| compound | space group | case | functional | result |
|---|---|---|---|---|
| Ba18Hf8NiO36 | I4/mmm, No. 139 | - | ML-r2SCAN meta-GGA | electronic permittivity by r2SCAN 4.4 |
| In2P4ZnZr | I-42m, No. 121 | neutral P vacancy (VP), P-rich | ML-r2SCAN meta-GGA | formation energy 2.7 eV |
| Ti6Ga2O | P-3m1 | - | ML-r2SCAN meta-GGA | estimated band gap 0.0 eV |
| Cs11O3Rb | Pmn2_1, No. 31 | - | ML-r2SCAN, quasi-harmonic to first order | mean linear thermal expansion at 300 K by r2SCAN 28 10⁻⁶/K |